A fitted model's guesses for materials that may not exist

Calculations on MnPtCu (space group Pmmm) with ML-DFT-r2SCAN yield a spectral reflectance R(λ) at 650 nm of 58.5 %.
With ML-DFT-r2SCAN, we obtain for La4Ir2Ge (space group I-42d) a spectral reflectance R(λ) at 650 nm of 50.7 %.
With ML-DFT-r2SCAN, we obtain for LaZrSe3 (space group C2/m) a spectral reflectance R(λ) at 650 nm of 23.6 %.
With ML-DFT-r2SCAN, we obtain for Al6TaIn (space group R-3m) a spectral reflectance R(λ) at 650 nm of 62.8 %.
With ML-DFT-r2SCAN, we obtain for AgAsSeS (space group Pm) a spectral reflectance R(λ) at 650 nm of 41.7 %.
Calculations on SnNbTe6 (space group C2/m) with ML-r2SCAN+rVV10 yield a spectral reflectance R(λ) at 650 nm of 46.0 %.
Calculations on Mg3BTe3P2Ir6 (space group P2_1/c) with ML-DFT-r2SCAN yield a spectral reflectance R(λ) at 650 nm of 45.6 %.
Calculations on Ti10V3Co2Cu5 (space group R3) with ML-DFT-r2SCAN yield a spectral reflectance R(λ) at 650 nm of 56.1 %.
Calculations on TiAl2ZnPd2Pt6 (space group P6/mmm) with ML-DFT-r2SCAN yield a spectral reflectance R(λ) at 650 nm of 59.8 %.
Calculations on MnOsNiGa (space group F-43m) with ML-DFT-r2SCAN yield a spectral reflectance R(λ) at 650 nm of 54.0 %.
Calculations on Ni2AgSn8 (space group P4/mmm) with ML-DFT-r2SCAN yield a spectral reflectance R(λ) at 650 nm of 74.9 %.
Calculations on Mg4RhGa (space group I4/mcm) with ML-DFT-r2SCAN yield a spectral reflectance R(λ) at 650 nm of 69.9 %.
Calculations on Ba5Sc21CuGe21Ru14 (space group P4mm) with ML-DFT-r2SCAN yield a spectral reflectance R(λ) at 650 nm of 46.0 %.
With ML-DFT-r2SCAN, we obtain for Ba2Cu2Zn15 (space group R-3m) a spectral reflectance R(λ) at 650 nm of 68.8 %.
With ML-DFT-r2SCAN, we obtain for SrMgGa (space group Pnma) a spectral reflectance R(λ) at 650 nm of 56.6 %.
With ML-DFT-r2SCAN, we obtain for Pr2Zr2Zn15Ni4 (space group Cmme) a spectral reflectance R(λ) at 650 nm of 58.3 %.
With ML-DFT-r2SCAN, we obtain for Sr2IrPdAl4 (space group Amm2) a spectral reflectance R(λ) at 650 nm of 61.2 %.
With ML-DFT-r2SCAN, we obtain for MoV4Pd4 (space group I4/mmm) a spectral reflectance R(λ) at 650 nm of 63.8 %.
With ML-DFT-r2SCAN, we obtain for YNi2RhGa4 (space group R-3m) a spectral reflectance R(λ) at 650 nm of 52.7 %.
With ML-r2SCAN+rVV10, we obtain for LiAg5F8 (space group I-4) a spectral reflectance R(λ) at 650 nm of 8.0 %.
Calculations on Sm3RhCo2In3 (space group P-62m) with ML-DFT-r2SCAN yield a spectral reflectance R(λ) at 650 nm of 52.2 %.
With ML-DFT-r2SCAN, we obtain for Fe6NiIr4Pd (space group P4/mmm) a spectral reflectance R(λ) at 650 nm of 60.8 %.
Calculations on BaLaNi4 (space group F-43m) with ML-DFT-r2SCAN yield a spectral reflectance R(λ) at 650 nm of 53.8 %.
Calculations on Ta2RuBi3 (space group Immm) with ML-DFT-r2SCAN yield a spectral reflectance R(λ) at 650 nm of 52.6 %.